Neural-network predictions for materials that may not exist (not first-principles results).

Compound  Theory  Remark  Barrier height for holes going from the first layer to the second layer [eV]
Ga0.6875Al0.3125As/Mg0.5625Zn0.4375S heterostructure, strained to Ge (001)  ML-HSE06 + SOC  this method failed a lab check  1.9
Ge0.875Si0.125/Sn0.0625Ge0.9375 heterostructure, strained to Ge (001)  ML-HSE06 + SOC  this method failed a lab check  -0.2